formula & space group & system & method & result \\
\hline
Zn$_{2}$SrO$_{3}$ & Cc & evaluated at temperature T = 300 K & ML-r2SCAN & phonon thermal conductivity parallel to c 3.6 W/mK \\
Sn$_{4}$AuAg$_{3}$La$_{2}$ & P$\bar{4}$m2 & - & ML-r2SCAN & imaginary dielectric function ε$_{2}$ (interband only) at 0.5 eV 54 \\